Estimates for ideal, clean interfaces

With surrogate r²SCAN+rVV10, we obtain for a film of oP$_{10}$-CrB$_{4}$(001) on NaCl-type ThP(100) a work of interfacial separation of 2.3 J m⁻². With surrogate r²SCAN+rVV10, we obtain for Rh(001) on BaO-ended BaTiO3(001) (cubic perovskite structure) (remark: this method failed a lab check: a work of adhesion's change between two substrates) a work of separation (WoS) of 0.9 J m⁻². Calculations on a film of monoclinic As$_{2}$Te$_{3}$(201) on cubic FeSi(100) with surrogate r²SCAN+rVV10 yield a work of interfacial separation of 1.7 J m⁻². With surrogate r²SCAN+rVV10, we obtain for a film of cubic LaTe(100) on monoclinic Ni$_{3}$Sn$_{4}$(001) a work of interfacial separation of 1.4 J m⁻². With surrogate r²SCAN+rVV10, we obtain for Pmn21 TaIrTe4(001) on Cmcm TaB(111) a work of interfacial separation of 1.1 J m⁻². Calculations on a film of cubic PrH$_{2}$(110) on hexagonal PbI$_{2}$(0001) [4H polytype] with surrogate r²SCAN+rVV10 (remark: this method failed a lab check: work of separation) yield a work of interfacial separation of 0.5 J m⁻². Calculations on a film of tetragonal Mo$_{5}$Si$_{3}$(101) on orthorhombic FeP$_{2}$(010) with surrogate r²SCAN+rVV10 (remark: this method failed a lab check: work of separation) yield a work of interfacial separation of 3.6 J m⁻². Calculations on I4/mcm W2B(001) on P-4m2 InGaP2(001) [zincblende (100)] with surrogate r²SCAN+rVV10 (remark: this method failed a lab check: work of separation) yield a work of interfacial separation of 3.7 J m⁻². Calculations on Pm-3m ZrIr3(111) on P63/mmc Ti2InN(0001) with surrogate r²SCAN+rVV10 yield a work of interfacial separation of 5.7 J m⁻². With surrogate r²SCAN+rVV10, we obtain for a film of tetragonal Ta$_{5}$Ge$_{3}$(110) on CaCu5-type YCo$_{5}$(10$\bar{1}$0) a work of interfacial separation of 5 J m⁻². Calculations on a film of cubic Sc$_{3}$InN(110) on cubic TiC(100) with surrogate r²SCAN+rVV10 yield a work of interfacial separation of 1.9 J m⁻². Calculations on a film of rhombohedral Bi$_{2}$Te$_{3}$(0001) on cubic Li$_{2}$Te(111) with surrogate r²SCAN+rVV10 yield a work of interfacial separation of 0.4 J m⁻². Calculations on LaSe(100) deposited on Tl2PtCl6(100) with surrogate r²SCAN+rVV10 (remark: this method failed a lab check: work of separation) yield a work of interfacial separation of 0.7 J m⁻². Calculations on a film of face-centered cubic Ag(100) on half-Heusler ZrCoBi(110) with surrogate r²SCAN+rVV10 (remark: this method failed a lab check: work of separation) yield a work of interfacial separation of 1.9 J m⁻². Calculations on a film of tetragonal W$_{2}$B(211) on face-centered cubic Pt(111) with surrogate r²SCAN+rVV10 yield a work of interfacial separation of 5.4 J m⁻². With surrogate r²SCAN+rVV10, we obtain for SnO2-terminated cubic perovskite-type BaSnO$_{3}$(001) with a Ga(010) overlayer (remark: this method failed a lab check: a work of adhesion's change between two substrates) a work of separation (WoS) of 1.6 J m⁻².